# Learned estimates of DFT results for materials that may not exist

amorphous Ge49S17Te34 / ML-r2SCAN meta-GGA (remark: a learned potential made the glass) / ε_s 27.7
monoclinic YScSe3 [C2/m, #12], Sc-site Cr (Cr_Sc) / ML-r²SCAN+rVV10 with HSE06 band edges (remark: further charges may be stable) / acceptor ionization energy (0/1-) 1.00 eV
cubic ZrNb3C4 [Pm-3m, #221] / ML-r2SCAN meta-GGA / ρ(300 K) 26.2 uOhm cm
amorphous BaSiOxNy (Ba:Si = 68:32, O:N = 87:13) / ML-r²SCAN+rVV10 (remark: a learned potential made the glass) / energy of formation -2.87 eV atom⁻¹
tetragonal Lu2O2Te [I4/mmm, #139] / ML-r2SCAN meta-GGA / valence-band hole effective mass 0.41 m0
film of CuPd(110) on CaTiO3(001) (orthorhombic perovskite structure) / ML-r²SCAN+rVV10 with HSE06 band edges / φ_Bn 0.56 eV
orthorhombic SnAuAg2(011) [Pmma, #51] / an ML model of the study of adsorption in HSE06+D4 (starting from r²SCAN's structures) / energy of adsorption of CO from the D4-corrected HSE06 hybrid functional -0.33 eV
orthorhombic CaCoO(AsO4) [Cmc21, #36] / ML-r²SCAN+U / compression modulus 105 GPa
Cs3Ir2H9 [P63/mmc] / ML-r2SCAN meta-GGA / average electron effective mass 1.53 m0
monoclinic Ni12Pb3Se10S3 [Pc, #7] / ML-r²SCAN+D4 / compression modulus 69 GPa
amorphous ZrO2 covered by HfSc, with 4.5 O/nm² at the interface / ML-r2SCAN meta-GGA (remark: a learned potential made the glass; this method failed a lab check) / effective work function (EWF) 3.50 eV
amorphous Ag0.6S0.4 / ML-r²SCAN with HSE06's shift (remark: a learned potential made the glass; this method failed a lab check) / estimated Tauc-plot optical bandgap 1.31 eV
rhombohedral La4ON2 [R-3m, #166] / ML-r2SCAN meta-GGA / compression modulus 73 GPa
tetragonal FeCo4Ir [P4/mmm, #123] / ML-r2SCAN meta-GGA / plasma frequency 6.16 eV
triclinic Cs2Hf3Sn2S11 [P-1, #2] / ML-r²SCAN+rVV10 (remark: without LO-TO splitting) / ω_max(Γ) 379 cm⁻¹
amorphous Ge13Te58Se29 / ML-r²SCAN+rVV10 (remark: a learned potential made the glass) / energy of formation 0.02 eV atom⁻¹